Task: estimate the ML-r2SCAN result for Tb5Ru2Te2 (space group Cmcm) (remark: 4f moments left out).
Answer: net magnetic moment 0.001 μB per atom

Q: What does ML-r2SCAN give for ordered CdTe₀.₅Se₀.₅ (space group I4̄2d) (at a temperature of 300 K)?
A: The lattice thermal conductivity is 3.7 W/(m K).